Rough figures, taken from calculations and perturbed at random.

Within approximate r²SCAN, the minimum computed energy of the pair at 4.94 Å relative to the pair at its shortest separation (total charge +2) for F incorporated on the O sublattice neighboring F incorporated on the O sublattice (F_O–F_O) in α-SnO (P4/nmm) comes to about -0.1 eV.
The approximate r2SCAN+rVV10 with HSE06 band edges value of the CBO (CrSi2 relative to GeS) for a CrSi2(10-10) (P6_222)/GeS(100) (Pnma) junction is 0.4 eV.
The predicted segregation energy per point defect for a Σ5(310) grain boundary in Cu with O in hole 1 and O in hole 2, using approximate LDA (VASP, on a learned potential's structure), is -1.41 eV.
In this work, the formation energy of a vacancy for Ti-vacancy-assisted migration of Ti-site vanadium in hcp Ti (P6_3/mmc) (remark: The search reached its limit of time before it had tried every likely hop, so a lower path is likelier than usual) at the approximate r²SCAN level is 2.2 eV.
The approximate HSE06 prediction for the association energy (positive if bound) for neutral pair from neutral constituents of Al incorporated on the Zn sublattice neighboring Ga incorporated on the Zn sublattice (Al_Zn–Ga_Zn) in wurtzite ZnO (P6_3mc) is about -0.7 eV.
[approximate r²SCAN] The interface segregation energy E_seg with respect to bulk Ge for the Ge/Si(110) heterostructure with an interfacial Ge or Si atom replaced by Te (sheet concentration of 0.8×10¹⁴ atoms/cm²) is about 0.1 eV.
Next is Ga incorporated on the Hf sublattice neighboring La incorporated on the Zr sublattice (Ga_Hf–La_Zr) in ordered Hf0.5Zr0.5O2 (Pc, alloy in an ordered configuration) (remark: the host may rearrange around Ga_Hf–La_Zr(0)), where approximate HSE06 puts the (0/−2) transition level below the conduction band at about 4.1 eV.
Based on approximate r2SCAN with HSE06 band edges, the ΦBp for the CoSi2–Si(110) interface, with segregated Sc (remark: this method failed its lab check) is estimated at 0.96 eV.
Within the approximate r²SCAN approximation, the association energy (positive if bound) for (Ca_Hf-Sr_Hf)^-4 from Ca_Hf^-2 + Sr_Hf^-2 for Ca on Hf's site next to Sr on Hf's site in monoclinic HfO2 (P21/c) takes the value about -0.92 eV.
What does approximate r2SCAN with HSE06 band edges give for the ΦBn of the TiIr–ZnS(110) interface (remark: this method failed its lab check)? 1.7 eV.
We consider F incorporated on the O sublattice neighboring N incorporated on the O sublattice (F_O–N_O) in bixbyite Y2O3, for which the approximate PBE0 association energy (positive if bound) for (F_O-N_O)^0 from F_O^+1 + N_O^-1 is 0.5 eV.
For a system consisting of S_Si at the a-Ti0.50(Si,Ge)0.50/Si0.5Ge0.5 interface (wide sample 6, layer 1, site 1, nearest neighbors: 1 Ge, 3 Si), the approximate HSE06+SOC ΦBn shift is about -0.33 eV.
Approximate r²SCAN (+1/0) donor level above the valence band for Al incorporated on the Si sublattice neighboring a Li interstitial (Al_Si–Li_i) in low quartz (SiO2): -0.11 eV.
Evaluating the association energy (positive if bound) for neutral pair from neutral constituents for Cl incorporated on the S sublattice neighboring Cl incorporated on the S sublattice (Cl_S–Cl_S) in zinc-blende ZnS (F-43m) (remark: the host may rearrange around Cl_S–Cl_S(0)) with approximate HSE06 gives about 0.75 eV.
Note that the approximate r2SCAN+rVV10 with HSE06 band edges CBO (Ag5SbS4 relative to AlSb) for Cmc21 Ag5SbS4(010) on F-43m AlSb(111)B is -0.8 eV.
The approximate r2SCAN+rVV10 number for the work of separation per unit area of MgO(100) (Fm-3m) grown on LaBr3(10-11) (P6_3/m) is about 0.10 J/m2.
The 3D migration energy barrier Em for Rh-vacancy-assisted migration of Rh-site Al in fcc Rh (Fm-3m), according to approximate r²SCAN, is 2.32 eV.
